| compound | space group | system | theory | electron effective mass [m0] |
|---|---|---|---|---|
| rhombohedral Li₅BS₄ | R3m, No. 160 | - | ML-r2SCAN+rVV10 | 0.68 |
| monoclinic HgBe₂Te₃ | Cc, No. 9 | - | ML-r2SCAN+rVV10 | 0.41 |
| orthorhombic Sc₆O₁₁ | Pmm2, No. 25 | - | ML-r²SCAN | 1.87 |
| monoclinic Ca₄MoO₆ | C2/c, No. 15 | - | ML-r2SCAN+U | 6.2 |
| monoclinic Cs₂Rb₆Li₃AsBr₁₄ | P2₁/m, No. 11 | - | ML-r2SCAN+rVV10 | 5.6 |
| trigonal Be₂AuAlO₄ | P-3m1, No. 164 | - | ML-r²SCAN | 0.61 |
| monoclinic C₄H₁₂Cl₅N | C2/c, No. 15 | - | ML-r2SCAN+rVV10 | 2.23 |
| orthorhombic ScSnF₅ | Immm, No. 71 | - | ML-r²SCAN | 1.02 |
| trigonal Rb₂KRhCl₆ | P-3m1, No. 164 | - | ML-r2SCAN+rVV10 | 1.73 |
| monoclinic Rb₂Pb₃S₄ | C2/m, No. 12 | - | ML-r2SCAN+rVV10 | 0.44 |
| Rb2PbZnO4 | I-4 | - | ML-r²SCAN | 0.39 |
| monoclinic Ga₃In₂Sb₃O₁₄ | C2/m, No. 12 | - | ML-r2SCAN+U | 0.47 |
| rhombohedral Al₇S₁₀ | R32, No. 155 | - | ML-r2SCAN+rVV10 | 1.18 |
| orthorhombic CaYCuTe₂Se | Cmcm, No. 63 | - | ML-r2SCAN+rVV10 | 0.53 |
| K2CaTe2 | R-3m | carriers: both | ML-HSE06 with spin-orbit coupling where it matters, over all directions | 0.45 |
| triclinic Al₂CrFeBr₄F₄ | P-1, No. 2 | - | ML-r2SCAN+rVV10 | 13.9 |